PdSb on 6H-SiC(0001); ML-r2SCAN; interface energy E_int 1.4 J/m²
monoclinic hafnium manganese oxide (HfMnO₄) (C2/m), (110) face; ML-r2SCAN+U; γ_surf 1.1 J/m²
orthorhombic lanthanum bismuth sulfide (La₃BiS₆) (Pmn2₁), (120) face, from the bulk band edges; ML-HSE06; ionization energy 5.7 eV
tetragonal Cl₅Cs₂OW (I4mm); ML-r2SCAN+U+rVV10; m_e* 7 mₑ
amorphous Be43Al37La14Si6 oxide; an ML model of a learned potential; ρ_mass 3.6 g/cm^3
Tm4Se3S (R3); ML-r2SCAN; resistivity ρ at 300 K 53 μΩ·cm
amorphous As22Si5Te48S25; ML-r2SCAN+rVV10 (remark: a learned potential made the glass); Young's modulus 18 GPa
tetragonal AsCu₃S₄, neutral arsenic vacancy (VAs), As-rich; ML-r2SCAN; ΔE_f 2.3 eV
tetragonal NbCuAuZn intermetallic (P4mm); ML-r2SCAN; E_f -0.1 eV/atom
monoclinic lithium tantalum oxide (Li₅TaO₅) (C2/m), tungsten-on-tantalum substitution (WTa); ML-r2SCAN with HSE06 band edges (remark: further charges may be stable); (0/-) level relative to the valence band maximum 4.5 eV
triclinic C₆H₆NO₈PrS (P1̄), at 300 K; ML-r2SCAN; κ_lat without phonon-isotope scattering 1.7 W m⁻¹ K⁻¹
tetragonal lanthanum chromium manganese carbide (LaCrMnC₂) (I4̄m2), (100) face; ML-r2SCAN; γ_surf 1.6 J/m²
monoclinic N₂PdS₂ (C2/m), carbon-on-nitrogen substitution (CN); ML-r2SCAN+rVV10 with HSE06 band edges (remark: further charges may be stable); (0/-) level relative to the valence band maximum 1.7 eV
Sr3In2As4 (C2/c); ML-r2SCAN+rVV10; m_e* 0.18 mₑ
RuInGa2 (P42/mnm), (110) surface; ML-r2SCAN; γ_surf 1.3 J/m²
Nb₀.₉₆Si₀.₀₄O₀.₉₉N₀.₉₉ glass; ML-r2SCAN+rVV10 (remark: a learned potential made the glass); energy of formation -2.0 eV/atom